Estimated by a model fitted to DFT

Within surrogate DFT-HSE06, the (Nb_Hf + F_O) complex in ferroelectric orthorhombic HfO2 (remark: shallow levels aren't counted) is found to have a (2-/3-) charge transition level above the VBM of 5.53 eV.
Within ML-predicted DFT-HSE06, the (Re_B + Lu_B) complex in h-BN (remark: shallow levels aren't counted) is found to have an acceptor ionization energy (0/-) of 4.55 eV.
Within ML-DFT-HSE06, the (Ni_i + Mn_i) complex in Si (remark: shallow levels aren't counted) is found to have a (+/0) charge transition level above the VBM of 0.94 eV.
The (V_Ge + Be_Ge) complex in zinc-blende SiGe (an ordered alloy) was studied in ML-DFT-HSE06 (remark: shallow levels aren't counted), where its acceptor ionization energy (0/-) equals 0.13 eV.